A fitted model's guesses

With ML-r2SCAN+rVV10, we obtain for melt-quenched amorphous SiO2-P2O5-K2O (23.3 mol% P2O5 and 13.7 mol% K2O, balance SiO2) (remark: a learned potential made the glass) a formation energy of -2.7 eV/atom. With ML-r2SCAN+rVV10, we obtain for amorphous Ti61Nb26Pb13 oxide (remark: a learned potential made the glass) a formation energy of -3.0 eV/atom. With ML-r2SCAN+rVV10, we obtain for melt-quenched amorphous Bi2O3-Nb2O5-TeO2-TiO2 (22.8 mol% TeO2, 18.7 mol% Nb2O5 and 14.6 mol% TiO2, balance Bi2O3) (remark: a learned potential made the glass) a formation energy of -1.9 eV/atom. With ML-r2SCAN+rVV10, we obtain for melt-quenched amorphous Zr0.79Zn0.13Si0.08O1.87 (remark: a learned potential made the glass) a formation energy of -3.4 eV/atom. With ML-r2SCAN+rVV10, we obtain for melt-quenched amorphous Ga0.56Al0.44O1.5 (remark: a learned potential made the glass) a formation energy of -2.5 eV/atom. Calculations on melt-quenched amorphous Sb10Se38Te52 with ML-r2SCAN+rVV10 (remark: a learned potential made the glass) yield a formation energy of 0.1 eV/atom. Calculations on melt-quenched amorphous Sn0.76In0.16Nb0.08O1.96 with ML-r2SCAN+rVV10 (remark: a learned potential made the glass) yield a formation energy of -1.8 eV/atom. Calculations on amorphous Te58Sn31Ta11 oxide with ML-r2SCAN+rVV10 (remark: a learned potential made the glass) yield a formation energy of -1.6 eV/atom. Calculations on melt-quenched amorphous Mg40Se22Ta38 with ML-r2SCAN+rVV10 (remark: a learned potential made the glass) yield a formation energy of -0.3 eV/atom. With ML-r2SCAN meta-GGA, we obtain for a-Fe72Si13Ta15 (remark: a learned potential made the glass) a formation energy of 0.0 eV/atom. Calculations on melt-quenched amorphous Al0.71Si0.22Hf0.07OxNy (N/(N+O) = 0.5) with ML-r2SCAN+rVV10 (remark: a learned potential made the glass) yield a formation energy of -2.2 eV/atom. Calculations on melt-quenched amorphous BaO-Ta2O5 (28.2 mol% Ta2O5, balance BaO) with ML-r2SCAN+rVV10 (remark: a learned potential made the glass) yield a formation energy of -3.2 eV/atom. Calculations on amorphous W67N33 at 2.279 g/cm³ with ML-r2SCAN+rVV10 (remark: a learned potential made the glass) yield a formation energy of 0.1 eV/atom. Calculations on melt-quenched amorphous Ag23Ge8Sb46Te23 with ML-r2SCAN+rVV10 (remark: a learned potential made the glass) yield a formation energy of 0.1 eV/atom. Calculations on melt-quenched amorphous As30Si15Te55 with ML-r2SCAN+rVV10 (remark: a learned potential made the glass) yield a formation energy of 0.1 eV/atom. Calculations on melt-quenched amorphous In8La40Pb26Se26 with ML-r2SCAN+rVV10 (remark: a learned potential made the glass) yield a formation energy of -1.1 eV/atom. With ML-r2SCAN+rVV10, we obtain for melt-quenched amorphous SnO2-GeO2-Sc2O3-In2O3 (39.3 mol% GeO2, 12.1 mol% Sc2O3 and 3.5 mol% In2O3, balance SnO2) (remark: a learned potential made the glass) a formation energy of -2.1 eV/atom. With ML-r2SCAN+rVV10, we obtain for amorphous Sr83Te12Mg5 oxide (remark: a learned potential made the glass) a formation energy of -2.8 eV/atom. Calculations on amorphous Al35Si27Mg22Zr16 oxynitride with 35% N with ML-r2SCAN+rVV10 (remark: a learned potential made the glass) yield a formation energy of -2.5 eV/atom. Calculations on melt-quenched amorphous Y2O3/Al2O3-doped SiO2 (11 mol% Y2O3 and 5.2 mol% Al2O3) with ML-r2SCAN+rVV10 (remark: a learned potential made the glass) yield a formation energy of -3.1 eV/atom. Calculations on melt-quenched amorphous Al2O3-La2O3-Y2O3-SiO2 (30.2 mol% La2O3, 25.5 mol% Y2O3 and 11.3 mol% SiO2, balance Al2O3) with ML-r2SCAN+rVV10 (remark: a learned potential made the glass) yield a formation energy of -3.6 eV/atom. With ML-r2SCAN+rVV10, we obtain for melt-quenched amorphous Ta2O5-SiO2-SrO (39.4 mol% SiO2 and 9.1 mol% SrO, balance Ta2O5) (remark: a learned potential made the glass) a formation energy of -3.0 eV/atom. Calculations on melt-quenched amorphous Sn0.5B0.5OxNy (N/(N+O) = 0.07) with ML-r2SCAN+rVV10 (remark: a learned potential made the glass) yield a formation energy of -2.0 eV/atom. With ML-r2SCAN+rVV10, we obtain for amorphous Ga50As29Al12Sn9 oxide (remark: a learned potential made the glass) a formation energy of -2.0 eV/atom. Calculations on melt-quenched amorphous SnO2-GeO2-Al2O3-HfO2 (41.1 mol% GeO2, 9.7 mol% HfO2 and 8.1 mol% Al2O3, balance SnO2) with ML-r2SCAN+rVV10 (remark: a learned potential made the glass) yield a formation energy of -2.1 eV/atom. Calculations on amorphous C51H26N23 at 2.618 g/cm³ with ML-r2SCAN+rVV10 (remark: a learned potential made the glass) yield a formation energy of 0.0 eV/atom. With ML-r2SCAN+rVV10, we obtain for amorphous Nb53Ti33P8Ba6 oxide (remark: a learned potential made the glass) a formation energy of -3.0 eV/atom. Calculations on melt-quenched amorphous C11H24Te65 (ρ = 1.996 g/cm³) with ML-r2SCAN+rVV10 (remark: a learned potential made the glass) yield a formation energy of 0.1 eV/atom. Calculations on melt-quenched amorphous In2O3-WO3-Ga2O3-Sc2O3 (29 mol% In2O3, 13.7 mol% Ga2O3 and 9.9 mol% Sc2O3, balance WO3) with ML-r2SCAN+rVV10 (remark: a learned potential made the glass) yield a formation energy of -2.2 eV/atom. Calculations on amorphous Ta66Zn17Si17 with ML-r2SCAN meta-GGA (remark: a learned potential made the glass) yield a formation energy of -0.1 eV/atom. With ML-r2SCAN+rVV10, we obtain for melt-quenched amorphous Sn0.61In0.24Ga0.15O1.805 (remark: a learned potential made the glass) a formation energy of -1.8 eV/atom. With ML-r2SCAN+rVV10, we obtain for melt-quenched amorphous Hf0.66Ti0.34O2 (remark: a learned potential made the glass) a formation energy of -3.6 eV/atom.